Compound, Space group, Method, Effective mass of holes [m0]
BN2SbSr3, P212121, ML-r²SCAN+rVV10, 0.97
BaNd2NiO5, P4/mbm, ML-r2SCAN, 3.4
Pd6S9Se5W2, P4/n, ML-r²SCAN+rVV10, 1.58
Bi4Ir3K3O20Sr17, R-3c, ML-r2SCAN, 2.47
Cl6MgTlV, C2/c, ML-r²SCAN+U+rVV10, 3.6
Br6GaRb2Ti, R-3, ML-r²SCAN+rVV10, 1.21
CaCr2O7, P21, ML-r2SCAN, 22.8
GaO3Sc, P21/m, ML-r2SCAN, 2.84
BiSc3Te6, Pm, ML-r²SCAN+rVV10, 0.48
BaSr3Lu3ScAg4Te12, P21/c, ML-r²SCAN+rVV10, 0.43
Ni(NO3)2, R-3, ML-r²SCAN+U, 5.1
lanthanum scandium borate, P21, ML-r²SCAN+U, 4.4
Ca3F36Fe14Zn, Pna21, ML-r2SCAN, 48
K4Er(P3O9)2Cl·3H2O, P63/m, ML-r2SCAN, 16.2
BaNd2O10Ti3, Cmcm, ML-r2SCAN, 2.64
MgO12Rb4U3, Cmc21, ML-r2SCAN, 4.2